# Machine-learning estimates (not simulated directly)

Crystal; Space group; System; Theory; Result
rhombohedral Bi12Ca2Te7S14; R-3; -; ML-r2SCAN+rVV10; bulk modulus 34.2 GPa
rhombohedral intermetallic Fe4Pd3Pt9; R3m; (11-20) surface; ML-PBEsol; work function 5.08 eV